Note: every value here is a machine-learned estimate of the named method's result; none was calculated or measured. Some random noise has been added.

System: the Pd(001)/CdF$_2$(111) boundary decorated with C at a coverage of 3/4 ML (remark: this method failed a lab check: a work of adhesion's change between two substrates); functional: surrogate r2SCAN+rVV10; relaxed work of separation (cost per unit area of detaching the film, with the impurity on the more favourable face): 0.75 J m⁻².
The surrogate r2SCAN+rVV10 data give the work of separation (relaxed separated slabs minus the joined interface, per unit area, with the impurity on its preferred side) for the interface between Pb(111) and Nb-terminated NbB$_2$(0001) containing S at a dose of 4.0e14 cm^-2 (remark: this method has passed no lab check, and failed one on pairs that react) as 1.2 J m⁻².
For the work of separation of the Bi(0001)/Al-terminated V$_2$AlC(0001) interface after the addition of H at an areal density of 12.2 nm^-2 (remark: not checked against measurements), surrogate r2SCAN meta-GGA yields 0.3 J m⁻².
For an overlayer of Pb(001) on Ta-terminated TaB$_2$(0001) with 1.75 ML of B at the buried interface (remark: not checked against measurements), the relaxed separation energy per unit area expected from surrogate r2SCAN meta-GGA is 1.4 J m⁻².
Question: For a layer of Au(001) on a substrate of TaN-terminated Ta$_2$N(10-11) with B at a coverage of 0.82 ML sandwiched between them (remark: not checked against measurements), what is the work of separation in surrogate r2SCAN meta-GGA? Answer: 2.1 J m⁻².
Note on the Sc(0001)/B-terminated ZrB$_2$(0001) interface after the addition of 1.3e15 atoms/cm² of Cl (remark: this method has passed no lab check, and failed one on pairs that react): work of separation (relaxed, with the impurity staying on whichever surface gives the lower energy) with surrogate r2SCAN+rVV10 is 0.3 J m⁻².
Evaluating the separation energy per unit area (after relaxation, impurity kept on the side that minimizes the energy) for the W(110)-on-PtSi(111) interface carrying 6.8e14 atoms/cm² of S (remark: not checked against measurements) with surrogate r2SCAN meta-GGA gives 0.9 J m⁻².
Property: work of separation after relaxation; system: a layer of Au(111) on a substrate of zinc blende-type SiC(110) with an amount of Cl equivalent to 0.38 ML sandwiched between them (remark: this method failed its lab check); surrogate r2SCAN+rVV10 value: 0.4 J m⁻².
Entry for an overlayer of Cd(0001) on zinc blende-type SiC(110) with a sheet density of 8.1e14 H atoms per cm² at the buried interface (remark: this method failed its lab check): surrogate r2SCAN+rVV10 relaxed adhesion energy (work per area to split the interface, minimized over which surface keeps the impurity) = 0.8 J m⁻².
The relaxed work of separation obtained with surrogate r2SCAN+rVV10 for an interface holding 1.2e15 O atoms per square centimetre between Cd(0001) and B-terminated ZrB$_2$(0001) (remark: this method has passed no lab check, and failed one on pairs that react) is about 0.9 J m⁻².
For reference, the surrogate r2SCAN+rVV10 relaxed film-substrate work of separation for the Co(0001)/Mo$_2$C(101) boundary decorated with 11.8 atoms/nm² of Al (remark: this method has passed no lab check, and failed one on pairs that react) is about 3.14 J m⁻².
Surrogate r2SCAN+rVV10 predicts the separation energy per unit area (after relaxation, impurity kept on the side that minimizes the energy) for the In(101)/Al-terminated Ti$_2$AlN(0001) boundary decorated with 11.6 H atoms per square nanometre (remark: this method has passed no lab check, and failed one on pairs that react) to be 0.9 J m⁻².
